Calculated results with some random noise added

AlN, complex formed by S incorporated on the N sublattice and Zr incorporated on the Al sublattice
functional: approximate HSE06
association energy for neutral pair from neutral constituents (positive means attraction): 1.56 eV

baddeleyite-type HfO2, complex formed by Y incorporated on the Hf sublattice and Zr incorporated on the Hf sublattice
functional: approximate HSE06
association energy for neutral pair from neutral constituents (positive means attraction): -0.03 eV

GaN, complex formed by Ca incorporated on the Ga sublattice and Mn incorporated on the Ga sublattice
functional: approximate HSE06
association energy for Fermi level at the conduction band minimum (positive means attraction): -0.26 eV

alpha-Al2O3, complex formed by La incorporated on the Al sublattice and Mg incorporated on the Al sublattice
functional: approximate HSE06
remark: the host may rearrange around La_Al–Mg_Al(+1)
E(+1/0) - E_VBM: 0.63 eV

ZrO2 [P21/c], Mn migration by the interstitial mechanism, monoclinic, charge +2, unpaired electrons: 3
functional: approximate HSE06
remark: If the spin changes on the way, to 5 unpaired electrons, the barrier in r2SCAN could be as low as 2.84 eV; If the spin changes on the way, to 5 unpaired electrons, the barrier in HSE06 could be as low as 2.46 eV
migration energy barrier along the [1 0 1] direction: 2.8 eV

β-Ga2O3 [C2/m], complex formed by N incorporated on the O sublattice and interstitial Li
functional: approximate HSE06
E(+1/0) - E_VBM: 1.62 eV

HfZrO4 [Pc], C on O's site next to Y on Hf's site, an ordered alloy
functional: approximate HSE06
association energy for C_O^-1 + Y_Hf^-1 ⇌ (C_O–Y_Hf)^-2 (positive means attraction): 0 eV

4H-SiC [P63mc], Mg on Si's site next to a vacancy of Si
functional: approximate HSE06
remark: Mg_Si–v_Si(0) can rearrange into a lower defect; Mg_Si–v_Si(-1) can rearrange into a lower defect; the host may rearrange around Mg_Si–v_Si(-1); Mg_Si–v_Si can rearrange into a lower defect
acceptor ionization energy (0/-1): 1.39 eV